# Values estimated by a neural network (not first-principles results)

Calculations on orthorhombic Ag$_2$RbI$_3$ in Cmcm, No. 63 with ML-r2SCAN+SOC yield an E$_g$ (r2SCAN+SOC) of 2.49 eV.